Estimated by a model fitted to DFT

At the estimated r2SCAN+rVV10 level, C2/m Pt3Si(10-1) on Pm-3m Ni3Si(110) shows a work of separation of 3.9 J/m². According to estimated r2SCAN+rVV10, I41md TaAs(103) covered by P4/mmm TiAl(001) has a work of separation of 4.1 J/m². According to estimated r2SCAN+rVV10, Immm Ti3B4(001) covered by P-6m2 MoP(10-11) has a work of separation of 4 J/m². At the estimated r2SCAN+rVV10 level, the Pt(001)/scheelite-type HfGeO4(112) interface (remark: this method failed a lab check: a work of adhesion's change between two substrates) shows a work of separation of 1.7 J/m². At the estimated r2SCAN+rVV10 level, Pm-3m TaIr3(100) covered by P63/mcm Zr5Al3C(10-10) shows a work of separation of 5.6 J/m². At the estimated r2SCAN+rVV10 level, Fm-3m NiSi2(110) covered by Pm-3m TiRu(100) shows a work of separation of 4.3 J/m². At the estimated r2SCAN+rVV10 level, C2/m AlNbO4(20-1) covered by R-3c LaCuO3(11-20) (remark: this method failed a lab check: work of separation) shows a work of separation of 0.9 J/m². According to estimated r2SCAN+rVV10, P63/mmc Ti2GaN(10-11) covered by P63/mmc Ti2AlN(0001) has a work of separation of 4.2 J/m². At the estimated r2SCAN+rVV10 level, Pm-3n Cr3Si(110) covered by Pbcn Mo2C(101) shows a work of separation of 5.6 J/m². At the estimated r2SCAN+rVV10 level, P63mc GaN(0001)A covered by P6/mmm HfB2(0001) (remark: this method failed a lab check: work of separation) shows a work of separation of 5 J/m². At the estimated r2SCAN+rVV10 level, Im-3m Ir3Ge7(100) covered by Pm-3m Cu3Au(100) shows a work of separation of 2.8 J/m². At the estimated r2SCAN+rVV10 level, P63/mmc Er(0001) on Pm-3m VTc(110) shows a work of separation of 3.7 J/m². At the estimated r2SCAN+rVV10 level, I4/mmm Sm2O2Te(101) covered by I4/mmm La2O2Te(101) shows a work of separation of 1.7 J/m². At the estimated r2SCAN+rVV10 level, Fm-3m ThSe(100) on P63/mmc Be(0001) shows a work of separation of 1.9 J/m². According to estimated r2SCAN+rVV10, Fm-3m PbS(100) covered by R-3m Ba3Nb2O8(0001) has a work of separation of 0.4 J/m². At the estimated r2SCAN+rVV10 level, P-3m1 CaMg2As2(10-11) covered by Pmn21 AgCd2GaS4(010) shows a work of separation of 0.7 J/m². According to estimated r2SCAN+rVV10, P-3m1 Ag2F(01-11) covered by P4/mbm V3B2(100) has a work of separation of 3 J/m². At the estimated r2SCAN+rVV10 level, Fm-3m MgO(100) covered by P21/c XeF3(11-1) shows a work of separation of 0.9 J/m². At the estimated r2SCAN+rVV10 level, Pm-3m CoGa(110) covered by P63/mcm Sc5Ge3(0001) shows a work of separation of 2.5 J/m². At the estimated r2SCAN+rVV10 level, P63/mmc AuSn(0001) on Fm-3m Ni(100) shows a work of separation of 3 J/m². At the estimated r2SCAN+rVV10 level, P-3m1 La2O3(01-11) covered by Ia-3 Dy2O3(110) shows a work of separation of 1.4 J/m². According to estimated r2SCAN+rVV10, Pm-3m TiRe(111) covered by Immm V3B4(001) has a work of separation of 5.6 J/m². At the estimated r2SCAN+rVV10 level, P63mc BeO(10-10) on R-3m KErS2(10-14) shows a work of separation of 0.8 J/m². At the estimated r2SCAN+rVV10 level, Fm-3m Ag(100) on P6/mmm HfB2(11-20) shows a work of separation of 2.7 J/m². At the estimated r2SCAN+rVV10 level, P-3m1 TiTe2(0001) on R-3c GaF3(0001) (remark: this method failed a lab check: work of separation) shows a work of separation of 0.2 J/m². At the estimated r2SCAN+rVV10 level, F-43m AlP(110) covered by Pnma Cr3C2(001) (remark: this method failed a lab check: work of separation) shows a work of separation of 2.8 J/m². According to estimated r2SCAN+rVV10, R-3m Sr2NBr(0001) on R3m Sb2TeSe2(0001) has a work of separation of 0.2 J/m². According to estimated r2SCAN+rVV10, R3m MoS2(0001) on I4/mmm PbF4(001) has a work of separation of 0.3 J/m². According to estimated r2SCAN+rVV10, P6/mmm FeSn(0001) covered by Fd-3m TiW(100) [bcc (100)] has a work of separation of 3.9 J/m². At the estimated r2SCAN+rVV10 level, the Sr(001)/Al-terminated 211 MAX-type Ti2AlN(0001) interface (remark: this method has passed no lab check, and failed one on pairs that react) shows a work of separation of 1.3 J/m². At the estimated r2SCAN+rVV10 level, I-42d MgSiAs2(001) covered by I4/mmm TiAl3(001) (remark: this method failed a lab check: work of separation) shows a work of separation of 2.2 J/m². According to estimated r2SCAN+rVV10, the Ni(001)/B-terminated aluminium diboride-type ScB2(0001) interface (remark: this method has passed no lab check, and failed one on pairs that react) has a work of separation of 5.6 J/m².